Estimates, from a fitted model

Columns: ML-estimated band gap [eV]; ML-estimated thermal conductivity [W/(m K)]
K₃P₀.₈Ta₁.₂S₁₁, 2.24 0.92
BaCO₂, 3.91 2.54
Bi₁.₉Sb₀.₁GdO₄Br, 2.30 1.43
Cu₁.₇₅Sr₀.₂₅O (copper strontium oxide), 2.05 1.56
BaZnTeO, 2.64 1.76
Be₀.₉₂Cd₀.₀₈S (beryllium cadmium sulfide), 4.16 14.9
K₂Be₂Ge₆O₁₅, 5.17 2.88
SnHgS2, 1.52 1.74
Nd2MnCuO6, 1.11 2.57
Y3AgGeSe7, 1.90 0.81
Na₀.₃K₀.₇Se₂As, 1.92 0.83
Rb₂SrSiS₄, 4.04 0.87
Ca3MnSe4, 2.80 2.87
Nd₂Hf₂AgNO₉, 3.03 1.31
Ag₂Hf₆O₁₃ (silver hafnium oxide), 4.02 2.43
tetragonal Cd₀.₀₃Zn₂.₉₇P₂Se₈ [#118], 2.21 1.51